Q: What does ML-r2SCAN give for glassy N0.6Fe0.26Ca0.14 (remark: a learned potential made the glass)?
A: The formation energy is -0.4 eV/atom.

Q: What does ML-r²SCAN+rVV10 give for amorphous Si80La13Zn7 oxide (remark: a learned potential made the glass)?
A: The formation energy is -3.0 eV/atom.